Estimated by a model fitted to DFT

Task: estimate the estimated HSE06 result for the complex formed by a calcium dopant on an aluminum site and a zinc dopant on an aluminum site (CaAl–ZnAl) in sapphire (aluminium oxide).
Answer: E_bind (Ca(Al)′ + Zn(Al)′ -> (Ca(Al)-Zn(Al))′′, positive means attraction) -0.44 eV

Q: What does ML-predicted r2SCAN give for Fe migration by the interstitial mechanism in C (Fd-3m) (diamond-cubic, charge +1)?
A: The migration barrier is 1.12 eV.

Q: What does ML-predicted HSE06 give for the complex formed by a phosphorus substitutional and vanadium in an interstitial position in diamond cubic elemental silicon (Fd-3m)?
A: The E_bind (P(Si)• + vanadiumᵢ× -> (P(Si)-vanadiumᵢ)•, positive means attraction) is 0.19 eV.

Q: What does ML-predicted r2SCAN give for Co migration by the vacancy mechanism in TiN (Fm-3m) (rock-salt, on N's site, paired with a vacancy of N)?
A: The migration barrier is 3.57 eV.

Task: estimate the estimated HSE06 result for the complex formed by a magnesium dopant on a silicon site and a ruthenium dopant on a carbon site (MgSi–RuC) in 4H-carborundum (P6₃mc).
Answer: E_bind (Mg(Si)′ + Ru(C)••• -> (Mg(Si)-Ru(C))••, positive means attraction) 3.53 eV

Q: What does ML-predicted r2SCAN give for Re migration by the interstitial mechanism in HfZrO4 (Pc) (ordered ferroelectric, charge +1)?
A: The migration barrier is 2.34 eV.

Q: What does estimated r2SCAN give for migration of the molybdenum interstitial in zinc-blende cadmium(II) telluride (F-43m) (doubly positive)?
A: The migration barrier is 0.81 eV.

Q: What does estimated r2SCAN give for migration of the palladium interstitial in rhombohedral lithium metatantalate (R3c) (net charge 0)?
A: The migration barrier is 0.64 eV.

Q: What does ML-estimated HSE06 give for F on O's site next to Lu on Y's site in cubic Y2O3 (Ia-3)?
A: The E_bind (F(O)′ + Lu(Y)× -> (F(O)-Lu(Y))′, positive means attraction) is 0.05 eV.

Task: estimate the ML-HSE06 result for the complex formed by a fluorine dopant on a nitrogen site and a titanium dopant on a gallium site (FN–TiGa) in hexagonal gallium(III) nitride (remark: shallow levels aren't counted).
Answer: (+/0) defect level above the top of the valence band 2.78 eV

Task: estimate the ML-predicted HSE06 result for the complex formed by a boron dopant on an aluminum site and a lutetium dopant on an aluminum site (BAl–LuAl) in wurtzite aluminium nitride.
Answer: E_bind (Fermi level at the conduction band minimum, positive means attraction) 0.45 eV

Task: estimate the ML-HSE06 result for the complex formed by a zirconium dopant on a zinc site and nitrogen in an interstitial position (Zr(Zn)–Nᵢ) in wurtzite zinc(II) oxide (P6₃mc).
Answer: E_bind (Zr(Zn)•• + Nᵢ′ -> (Zr(Zn)-Nᵢ)•, positive means attraction) 1.81 eV

Q: What does ML-HSE06 give for the complex formed by a tin dopant on a silicon site and an yttrium dopant on a hafnium site (SnSi–YHf) in HfSiO₄ (hafnium orthosilicate) (I4₁/amd)?
A: The E_bind (neutral pair from neutral constituents, positive means attraction) is 0.2 eV.

Task: estimate the ML-predicted HSE06 result for Li on In's site next to interstitial Na in zinc-blende InP (F-43m).
Answer: E_bind (Li(In)′′ + Naᵢ• -> (Li(In)-Naᵢ)′, positive means attraction) 0.92 eV

Task: estimate the ML-estimated HSE06 result for the complex formed by a tantalum dopant on a gallium site and hydrogen in an interstitial position (Ta(Ga)–Hᵢ) in ZB gallium(III) arsenide.
Answer: E_bind (Ta(Ga)× + Hᵢ• -> (Ta(Ga)-Hᵢ)•, positive means attraction) 1.05 eV

Q: What does ML-HSE06 give for a vacancy of La next to interstitial Ni in hexagonal La2O3 (P-3m1) (remark: shallow levels aren't counted)?
A: The (−/2−) defect level above the top of the valence band is 2.89 eV.

Task: estimate the surrogate HSE06 result for S on F's site next to Ti on Ca's site in CaF2 (Fm-3m) (remark: shallow levels aren't counted).
Answer: (5+/3+) defect level above the top of the valence band 1.76 eV

Task: estimate the ML-predicted HSE06 result for the complex formed by an arsenic dopant on an oxygen site and the oxygen vacancy (AsO–VO) in baddeleyite (zirconium oxide).
Answer: E_bind (Fermi level in the middle of the gap, positive means attraction) 1.65 eV

Task: estimate the ML-estimated r2SCAN result for P migration by the interstitial mechanism in Si3N4 (P63/m) (β-phase, charge 0).
Answer: migration barrier 0.56 eV

Task: estimate the ML-HSE06 result for the nitrogen–vacancy pair moving on the oxygen sublattice in polar orthorhombic hafnium dioxide (Pca2₁) (singly negative).
Answer: migration barrier 2.9 eV

Q: What does ML-estimated r2SCAN give for Pt migration by the interstitial mechanism in LaAlO3 (R-3c) (rhombohedral, charge +2)?
A: The migration barrier is 2.19 eV.

Task: estimate the ML-HSE06 result for S on Ge's site next to interstitial vanadium (V, which isn't a vacancy) in diamond-cubic Ge (Fd-3m).
Answer: E_bind (Fermi level in the middle of the gap, positive means attraction) 1.29 eV

Task: estimate the ML-predicted r2SCAN result for migration of the bromine interstitial in rutile germanium oxide (P4₂/mnm) (singly positive).
Answer: migration barrier 0.59 eV

Task: estimate the ML-HSE06 result for Ge on Mo's site next to Ta on Mo's site in 2H-MoS2 (P63/mmc) (remark: shallow levels aren't counted).
Answer: (−/2−) defect level above the top of the valence band 0.68 eV

Q: What does estimated HSE06 give for interstitial Li next to interstitial Li in zinc-blende SiGe (F-43m) (an ordered alloy) (remark: shallow levels aren't counted)?
A: The (2+/0) defect level above the top of the valence band is 0.93 eV.

Q: What does ML-HSE06 give for the complex formed by a fluorine dopant on an oxygen site and carbon in an interstitial position (F(O)–Cᵢ) in bixbyite scandium(III) oxide?
A: The E_bind (F(O)• + Cᵢ• -> (F(O)-Cᵢ)••, positive means attraction) is -0.09 eV.

Q: What does surrogate r2SCAN give for migration of the cobalt interstitial in zinc-blende ZnTe (F-43m) (net charge 0)?
A: The migration barrier is 0.36 eV.

Task: estimate the surrogate HSE06 result for the complex formed by a carbon dopant on a nitrogen site and a lanthanum dopant on a boron site (CN–LaB) in BN (boron nitride) (F-43m) (remark: shallow levels aren't counted).
Answer: (+/0) defect level above the top of the valence band 1.6 eV

Task: estimate the ML-r2SCAN result for Fe migration by the interstitial mechanism in TiO2 (P42/mnm) (rutile, charge +3).
Answer: migration barrier 1.3 eV

Task: estimate the ML-HSE06 result for the complex formed by a gallium dopant on an oxygen site and a nitrogen dopant on an oxygen site (GaO–NO) in rock-salt magnesia.
Answer: E_bind (Ga(O)• + N(O)′ -> (Ga(O)-N(O))×, positive means attraction) 1.62 eV

Task: estimate the ML-HSE06 result for Fe on Ga's site next to interstitial Na in beta-Ga2O3 (C2/m).
Answer: E_bind (Fe(Ga)• + Naᵢ• -> (Fe(Ga)-Naᵢ)••, positive means attraction) -0.26 eV

Task: estimate the estimated HSE06 result for interstitial Li next to interstitial N in α-quartz SiO2 (P3221) (remark: shallow levels aren't counted).
Answer: (2+/+) defect level below the bottom of the conduction band 6.71 eV